Estimates, from a fitted model

Near room temperature, the ML-estimated direct gap of Tl$_{2}$Ga$_{2}$SeO$_{3}$ is 2.17 eV.